Estimates, from a fitted model

Each compound, then its ML-estimated elastic modulus E [GPa]
Rh₅SiSb₂ 181
CrB₆ (#221) 468
Be₂V₃Co₃Ni₃ 215
Sm₃FeO₆ 158
AlSiC₄N₆ 69
Tl₀.₉₈In₀.₀₂ 15.4
LaY₁₂Ru₂Os₂As₄ 98
Al0.8Co6.32W0.8096Ta0.0704 261
NaNiBi (#216) 45.0
K₃C₄SO₁₄ 30.5
TmCoBi (#216) 114
Nb₂.₂Ta₀.₈Zn₃N 262
Nd2SrSc2O7 201
Mo₀.₇V₀.₃N₁.₀₃ 516
Gd₀.₉₆Ho₀.₀₄ 55
Mn₀.₀₇V₀.₉₃ 122
Lu0.11Sc0.89MnSi 174
In4GeO4 89
KGaCuS₂O₉ 70
Sc₀.₃₃Yb₁.₆₇Si₂O₇ 191
Ga0.01Cu2Ge0.99Te3 55
MoH₉N₃O₄ (#62) 25.6
Zr₂Zn₃O₇ 182
Cs2Ga2Ge3O10 70